Estimates, from a fitted model

compound | ML-estimated total thermal conductivity [W/(cm K)]
CsPd2Br5 | 0.0084
Zr0.64Ti0.36O2 | 0.0379
GeTe3As | 0.0082
SrGa2SiO6 (space group R3) | 0.0286
Ca2Ge0.2Si0.8 | 0.0129
CeCuSeO | 0.0217
AgPI6 | 0.00474
Cd0.03Zn0.97Te (space group F-43m, cubic) | 0.075
Ba2Lu4Zn3Se3S8 | 0.0111
KTa0.9Nb0.1O3 | 0.083
CuCo0.54Sn1.46S4 | 0.0100
S0.2Te0.8 | 0.0128
Zn2PO4Cl | 0.0217
MgSnP2 | 0.078
Ag0.9Sb0.1 (space group Fm-3m, cubic) | 0.58
tantalum trifluoride | 0.0358
K3Sc2I6Cl3 | 0.0070
ScSeAgO | 0.0148
Ca0.98Mg0.02CO3 | 0.0233
Bi3TaO7 | 0.0097
Gd4Ge3O12 | 0.0288
KCoBr3 (space group Pm-3m) | 0.0098
CrSb1.94P0.06 | 0.0354
Cd0.98Be0.02Te (space group F-43m, cubic) | 0.0330